Q: What does ML-r²SCAN+rVV10 give for glassy Ga0.39As0.26Te0.35 (remark: a learned potential made the glass)?
A: The ⟨CN⟩ is 3.4.

Task: estimate the ML-r²SCAN+rVV10 result for glassy Mg0.17S0.83 (remark: a learned potential made the glass).
Answer: ⟨CN⟩ 3.0

Q: What does ML-r²SCAN+rVV10 give for glassy Si0.15Se0.59S0.26 (remark: a learned potential made the glass)?
A: The ⟨CN⟩ is 2.3.

Task: estimate the ML-r2SCAN result for melt-quenched amorphous Fe0.51W0.33Al0.09Ta0.07 (remark: a learned potential made the glass).
Answer: ⟨CN⟩ 12.6

Task: estimate the ML-r²SCAN+rVV10 result for amorphous Si13Te64Se23 (remark: a learned potential made the glass).
Answer: ⟨CN⟩ 2.4

Task: estimate the ML-r²SCAN+rVV10 result for amorphous Ge26Ga4Te70 (remark: a learned potential made the glass).
Answer: ⟨CN⟩ 2.7

Task: estimate the ML-r2SCAN result for melt-quenched amorphous W0.52Ta0.2B0.28 (remark: a learned potential made the glass).
Answer: ⟨CN⟩ 11.8

Task: estimate the ML-r²SCAN+rVV10 result for glassy Al0.48Sb0.44P0.08 (remark: a learned potential made the glass).
Answer: ⟨CN⟩ 4.8

Q: What does ML-r2SCAN give for melt-quenched amorphous Hf0.63Al0.37 (remark: a learned potential made the glass)?
A: The ⟨CN⟩ is 12.1.

Task: estimate the ML-r²SCAN+rVV10 result for glassy N0.39Te0.61 (remark: a learned potential made the glass).
Answer: ⟨CN⟩ 3.3

Task: estimate the ML-r²SCAN+rVV10 result for glassy Pb0.6Ge0.11Se0.12S0.17 (remark: a learned potential made the glass).
Answer: ⟨CN⟩ 4.8

Q: What does ML-r2SCAN give for amorphous Ta86B9Co5 (remark: a learned potential made the glass)?
A: The ⟨CN⟩ is 12.4.